Estimates, from a fitted model

# ML-estimated enthalpy of formation [eV per atom]; ML-estimated shear modulus μ [GPa]; ML-estimated average atomic volume [Å³]; ML-estimated Debye temperature [K]
Rb$_2$Ba$_2$S$_3$O$_{12}$, -2.34, 19, 15.79, 287
Si0.5Ti0.5O2, -3.20, 90, 10.76, 727
K$_2$OsO$_4$, -1.56, 26, 15.51, 290
CdTi2O5, -2.81, 61, 12.04, 495
Nd0.95Ho0.05CoO2.985 (Pnma), -2.59, 90, 10.77, 476
In3MoI3O6, -1.52, 18, 21.9, 197
CaYb$_4$O$_7$, -3.65, 65, 13.46, 403
Sc$_{0.85}$Sn$_{0.15}$F$_{3.3}$, -3.94, 40, 15.16, 447